# Properties predicted by machine learning for possibly hypothetical materials (not first-principles results)

[ML-r2SCAN+rVV10] a-ZrO2-Nb2O5-La2O3 (molar ratio 76.5:18.5:4.9) (remark: a learned potential made the glass): density = 5.35 g/cm³
[ML-r2SCAN meta-GGA] Fe71Mn22Cr7 metallic glass (remark: a learned potential made the glass): formation energy = 0.20 eV/atom
[ML-r2SCAN+rVV10] LiSO3Cl [C2/m, monoclinic]: mean electron mass = 1.46 electron masses
[ML-r2SCAN meta-GGA] Mn62B20Nb18 metallic glass (remark: a learned potential made the glass): density = 6.66 g/cm³